Estimates, from a fitted model

For each compound: ML-estimated C_11 [GPa]; ML-estimated enthalpy of formation ΔH_f [eV per atom]; ML-estimated modulus of elasticity [GPa]; ML-estimated Debye θ [kelvins]; ML-estimated melting point T_m [K]
La$_{0.4}$Y$_{1.6}$O$_{3}$ (lanthanum yttrium oxide) = 220, -3.90, 168, 454, 2518
TmNi2Te2C = 140, -0.49, 87, 228, 1406
Ho$_{3}$Fe$_{5}$O$_{12}$ (holmium iron oxide) = 260, -2.59, 192, 504, 1897
Cs$_{9}$Nd$_{2}$V$_{3}$Cl$_{30}$ (cesium neodymium vanadium chloride) = 19, -2.01, 16.0, 144, 768
K$_{3}$ReBr$_{7}$ (potassium rhenium bromide) = 21, -1.33, 17.0, 135, 736
Ba$_{4}$Re$_{2}$NiO$_{12}$ (barium rhenium nickel oxide) = 180, -2.47, 141, 335, 1791
Dy$_{2}$O$_{7}$Zr$_{2}$ = 310, -3.83, 232, 517, 2547
Sr4La6IrO15 = 170, -3.24, 124, 358, 2082
TiNbSi (titanium niobium silicide) = 290, -0.73, 266, 495, 2435
Hf$_{0.74}$Y$_{0.26}$O$_{1.909}$ (hafnium yttrium oxide) = 340, -3.89, 241, 469, 2644
Mo4.75Fe0.25Si3 = 420, -0.39, 323, 566, 2271
HoCoAl4Ge2 = 180, -0.53, 145, 423, 1421
PbBr0.05Cl1.95 = 40, -1.24, 27.2, 147, 749
Ti$_{3}$Ga$_{2}$NiB (titanium gallium nickel boride) = 280, -0.64, 234, 487, 1597
intermetallic RuIn$_{2.91}$Zn$_{0.09}$ = 150, -0.19, 123, 263, 1159
intermetallic NdGaPt$_{4}$ = 240, -0.83, 172, 257, 1836
Fe0.4Ru0.6 (P63/mmc) = 410, 0.04, 365, 493, 1947
ClO (F$\bar{4}$3m) = 9, -0.14, 9.8, 143, 156
intermetallic DyAl$_{2.94}$In$_{0.06}$ = 140, -0.44, 130, 397, 1571
PbC = 170, 0.92, 124, 251, 1030
intermetallic Fe$_{0.1}$Co$_{0.9}$ = 250, -0.03, 207, 437, 1671
intermetallic MgNi = 130, -0.15, 102, 396, 1271
TlSrF3 = 74, -3.13, 47.4, 215, 1026
intermetallic Nb$_{0.57}$Hf$_{0.43}$ = 170, -0.04, 77, 182, 1977